Q: What does ML-r2SCAN, averaged at 300 K, over all directions give for Li4PdIrO6 in C2, monoclinic?
A: The mean hole effective mass mh* is 5 m_0.

Task: estimate the ML-r2SCAN+rVV10 result for monolayer BiOBr on Fe(110).
Answer: work of adhesion W_adh for rigid separation 0.6 J/m^2

Task: estimate the ML-HSE06 hybrid DFT result for lanthanum replacing cadmium in CdGeP2 in I-42d, tetragonal (remark: further charges may be stable).
Answer: (+/0) defect level above the top of the valence band 1.6 eV

Q: What does ML-r2SCAN+D3 give for amorphous Ge19Si10Se71 (remark: a learned potential made the glass)?
A: The E_form is -0.2 eV atom⁻¹.

Task: estimate the ML-HSE06 hybrid DFT result for the (110) Dy3Si2S8Br surface in C2/c, monoclinic (from the bulk band edges) (remark: 4f levels left out).
Answer: ionization potential (IP) 7.4 eV

Q: What does ML-r2SCAN meta-GGA give for Ba2Rh2Sb in Immm, orthorhombic?
A: The E_f is -0.6 eV atom⁻¹.

Task: estimate the ML-r2SCAN meta-GGA result for amorphous SiO2/HfO2 with an oxide layer of 50% B and 50% Be (remark: a learned potential made the glass; this method failed a lab check; the HfO2 is largely crystalline).
Answer: threshold voltage shift ΔVth 0.00 V

Task: estimate the ML-r2SCAN meta-GGA result for Ca3In2 in P4_2/mnm, tetragonal.
Answer: electron-phonon resistivity at 300 K 77 μΩ cm

Q: What does ML-r2SCAN+rVV10 give for Mg3NbSi7OsO21 in P1?
A: The K0 is 82 GPa.

Task: estimate the ML-r2SCAN meta-GGA result for Sc2Zn5Cd6Ag4Pd3 in P4mm, tetragonal.
Answer: electron-phonon resistivity at 300 K 16 μΩ cm

Q: What does ML-r2SCAN+rVV10 give for NaMgH3 in P6_3/mmc, hexagonal?
A: The E_f is -0.3 eV atom⁻¹.

Q: What does ML-r2SCAN+rVV10 give for ZnBe2Se3 in P3_1, trigonal?
A: The E_f is -0.9 eV atom⁻¹.

Task: estimate the ML-r2SCAN+rVV10 with HSE06 band edges result for Ce(001) on a layered boron nitride-structured BN(0001) substrate.
Answer: Schottky barrier to the conduction band 1.8 eV

Q: What does ML-r2SCAN meta-GGA give for the (103) ordered ZnTe0.125Se0.25S0.625 surface in P-42m, tetragonal?
A: The surface formation energy is 0.5 J/m^2.

Task: estimate the ML-r2SCAN+rVV10 result for glassy Zr0.7W0.3O2.3 (remark: a learned potential made the glass).
Answer: elastic modulus (E) 94 GPa

Q: What does ML-r2SCAN+rVV10 give for Td-MoTe2/monolayer TiS3?
A: The work of adhesion W_adh for rigid separation is 0.3 J/m^2.

Q: What does ML-HSE06 hybrid DFT give for MnTi3S6 in R-3, rhombohedral?
A: The predicted band gap is 0.0 eV.

Task: estimate the ML-r2SCAN+rVV10 result for the (100) surface of Ta4MoCN4 in C2.
Answer: work function φ 4.4 eV

Task: estimate the ML-HSE06 + SOC result for a Cd0.3125Hg0.6875Te/AlSb heterostructure on a (001) CdTe substrate (remark: this method failed a lab check).
Answer: conduction band offset ΔEc (positive if lower in Hg0.6875Cd0.3125Te) 1.0 eV

Task: estimate the ML-r2SCAN+rVV10 with HSE06 band edges result for orthorhombic RuSb2(010) on a tetragonal GeO2(100) substrate.
Answer: valence band offset ΔEv (positive if lower in GeO2) 3.1 eV

Q: What does ML-r2SCAN meta-GGA give for the (20-21) MgNi2 surface in P6/mmm, hexagonal?
A: The Ead of O using r²SCAN is -1.2 eV.

Q: What does ML-r2SCAN+rVV10 give for amorphous Si8Te52As40 (remark: a learned potential made the glass)?
A: The elastic modulus (E) is 20 GPa.

Q: What does ML-r2SCAN meta-GGA give for the (100) ordered Ga0.875In0.125N surface in Cm, monoclinic?
A: The surface formation energy is 1.8 J/m^2.

Q: What does an ML model of the study of a defect (r2SCAN, against HSE06's band edges) give for a lithium interstitial defect in InAl2P3 in Cc, monoclinic (remark: further charges may be stable)?
A: The defect formation energy at mid-gap under the most favorable growth conditions is 0.4 eV.

Q: What does ML-r2SCAN+rVV10 with HSE06 band edges give for NaCl-type LiI(110) on a t-HfO2(101) substrate?
A: The valence band offset ΔEv (positive if lower in HfO2) is 2.2 eV.

Q: What does an ML model of the study of a defect (r2SCAN, against HSE06's band edges) give for hafnium replacing actinium in Ac2O2Te in I4/mmm, tetragonal (remark: further charges may be stable)?
A: The defect formation energy at mid-gap under the most favorable growth conditions is 0.8 eV.

Task: estimate the ML-r2SCAN+rVV10 result for HfN(100)/monolayer GaTe.
Answer: work of adhesion W_adh for rigid separation 1.2 J/m^2

Task: estimate the ML-r2SCAN on a learned potential's paths result for cobalt vacancy hopping in Co21Ga2B6 in Fm-3m, cubic (path: the easiest).
Answer: migration energy ΔEm 1.5 eV

Task: estimate the ML-r2SCAN meta-GGA result for Sc4GaFe5 in Im-3m, cubic.
Answer: K0 89 GPa

Task: estimate the ML-HSE06 hybrid DFT result for interstitial H in BP in F-43m (remark: further charges may be stable).
Answer: (0/-) defect level above the top of the valence band 1.5 eV

Task: estimate the ML-r2SCAN+rVV10 result for PaTl2Cd2SnBr12 in P21/c.
Answer: me* 14 m_0

Task: estimate the ML-r2SCAN+rVV10 result for HoHf2Bi in Cmcm, orthorhombic.
Answer: E_f -0.4 eV atom⁻¹